Machine-learning estimates, not calculations

formula  symmetry  case  method  result
diamond-cubic Ge  Fd-3m  F on Ge's site next to interstitial K  ML-estimated HSE06  Eb (EF at the CBM, energy released on pairing) 1.31 eV
alpha-quartz SiO2  P3_221  complex formed by an interstitial Na atom and a P substitutional on Si (Na_i–P_Si)  surrogate HSE06  Eb ((P_Si-Na_i)^0 formed from P_Si^- + Na_i^+, energy released on pairing) 1.98 eV
c-BAs  -  complex formed by a Ga substitutional on As and a C substitutional on As (Ga_As–C_As)  surrogate HSE06  Eb ((C_As-Ga_As)^- formed from C_As^- + Ga_As^0, energy released on pairing) 0.28 eV
monoclinic HfO2  -  complex formed by a native O interstitial and a P substitutional on O (O_i–P_O)  ML-predicted HSE06  Eb ((P_O-O_i)^3- formed from P_O^- + O_i^2-, energy released on pairing) 0.08 eV
4H-SiC  -  complex formed by an interstitial Ni atom and a Sn substitutional on C (Ni_i–Sn_C)  ML-HSE06  Eb (neutral pair from neutral constituents, energy released on pairing) 0.41 eV
antiferrodistortive TiSrO3  -  complex formed by an interstitial Be atom and a Fe substitutional on Sr (Be_i–Fe_Sr)  surrogate HSE06  Eb (Fermi level at the host's own trapped hole's level, energy released on pairing) 0.33 eV
hexagonal La2O3  P-3m1  complex formed by a Sr substitutional on La and a F substitutional on O (Sr_La–F_O)  ML-HSE06  Eb (neutral pair from neutral constituents, energy released on pairing) 4.8 eV
InP  -  complex formed by a Se substitutional on P and a Sc substitutional on In (Se_P–Sc_In)  ML-predicted HSE06  Eb ((Sc_In-Se_P)^+ formed from Sc_In^0 + Se_P^+, energy released on pairing) 0.07 eV
ZnGaInO4  P2/m  complex formed by an interstitial Na atom and a La substitutional on Ga (Na_i–La_Ga), long-range-ordered alloy  estimated HSE06  Eb (EF at midgap, energy released on pairing) 0.17 eV
alpha-Al2O3  R-3c  complex formed by a Sc substitutional on Al and a Ga substitutional on Al (Sc_Al–Ga_Al)  ML-HSE06  Eb ((Ga_Al-Sc_Al)^2- formed from Ga_Al^2- + Sc_Al^0, energy released on pairing) 0.59 eV
monoclinic ZrO2  P2_1/c  complex formed by a native Zr interstitial and a Ga substitutional on Zr (Zr_i–Ga_Zr)  ML-HSE06  Eb (EF at the CBM, energy released on pairing) 1.3 eV
GaAs  -  complex formed by an interstitial Li atom and a Sn substitutional on Ga (Li_i–Sn_Ga)  surrogate HSE06  Eb (EF at midgap, energy released on pairing) -0.32 eV
AlN  -  complex formed by an interstitial Mn atom and a Sn substitutional on Al (Mn_i–Sn_Al)  ML-estimated HSE06  Eb (EF at midgap, energy released on pairing) -0.18 eV
rutile SnO2  P4_2/mnm  complex formed by a Si substitutional on Sn and a Be substitutional on Sn (Si_Sn–Be_Sn)  surrogate HSE06  Eb ((Be_Sn-Si_Sn)^2- formed from Be_Sn^2- + Si_Sn^0, energy released on pairing) 0.26 eV
2H-MoS2  P63/mmc  vacancy of S next to interstitial Na  ML-estimated HSE06  Eb (EF at the VBM, energy released on pairing) 0.32 eV
alpha-quartz GeO2  P3_121  complex formed by a Si substitutional on Ge and a La substitutional on Ge (Si_Ge–La_Ge)  estimated HSE06  Eb ((La_Ge-Si_Ge)^- formed from La_Ge^- + Si_Ge^0, energy released on pairing) 0.25 eV
HfZrO4  Pc  interstitial Be next to interstitial C, an ordered alloy  ML-HSE06  Eb ((Be_i-C_i)^2+ formed from Be_i^2+ + C_i^0, energy released on pairing) 0.74 eV
α-SnO  P4/nmm  Cl on O's site next to F on O's site  surrogate HSE06  Eb (neutral pair from neutral constituents, energy released on pairing) -0.12 eV
AlAs  -  complex formed by an interstitial H atom and a missing As atom (H_i–v_As)  surrogate HSE06  Eb ((v_As-H_i)^0 formed from v_As^+ + H_i^-, energy released on pairing) 1.91 eV
sinoite (Si2N2O)  -  complex formed by a Na substitutional on Si and a C substitutional on N (Na_Si–C_N)  estimated HSE06  Eb ((C_N-Na_Si)^0 formed from C_N^0 + Na_Si^0, energy released on pairing) 1.57 eV
2H-WSe2  P63/mmc  Si on W's site next to interstitial H  ML-HSE06  Eb ((Si_W-H_i)^- formed from Si_W^2- + H_i^+, energy released on pairing) 1.45 eV
diamond cubic Si  Fd-3m  Be on Si's site next to interstitial Ni  ML-HSE06  Eb (EF at the VBM, energy released on pairing) 1.15 eV
β-Ga2O3  C2/m  La on Ga's site next to Nb on Ga's site  surrogate HSE06  Eb (Fermi level at the host's own trapped hole's level, energy released on pairing) -0.07 eV
rhombohedral perovskite AlLaO3  -  complex formed by a missing Al atom and a W substitutional on Al (v_Al–W_Al)  estimated HSE06  Eb ((W_Al-v_Al)^0 formed from W_Al^3+ + v_Al^3-, energy released on pairing) 1.67 eV